Output of a DFT surrogate

We ran ML-r2SCAN on ZnIn2S4 (zinc indium sulfide) [Fd-3m] and found that its α_V/3 at 300 K is 9 ppm/°C. When BaMg5Zr2Sc4In2Sn [I4/mmm] is calculated with ML-r2SCAN, quasi-harmonic to first order, the r²SCAN orientation-averaged coefficient of linear thermal expansion at 300 K is 13 ppm/°C. We ran ML-r2SCAN, quasi-harmonic to first order on Hf3Ta3AlSi8Pt [Pmmn] and found that its r²SCAN orientation-averaged coefficient of linear thermal expansion at 300 K is 8 ppm/°C. We ran ML-r2SCAN+rVV10 on CdGe2Au2S6 [Pna21] and found that its α_V/3 at 300 K is 11 ppm/°C. When ordered Ba0.5Ca0.5ScOF3 [P4mm] is calculated with ML-r2SCAN, quasi-harmonic to first order, the r²SCAN orientation-averaged coefficient of linear thermal expansion at 300 K is 16 ppm/°C. When Sc4NiGe8 [Pmm2] is calculated with ML-r2SCAN, the α_V/3 at 300 K is 13 ppm/°C. When Zr4PtC2 (zirconium platinum carbide) [Cmcm] is calculated with ML-r2SCAN, quasi-harmonic to first order, the r²SCAN orientation-averaged coefficient of linear thermal expansion at 300 K is 7 ppm/°C. We ran ML-r2SCAN+rVV10, quasi-harmonic to first order on Li3As (lithium arsenide) [P63/mmc] and found that its r²SCAN orientation-averaged coefficient of linear thermal expansion at 300 K is 24 ppm/°C.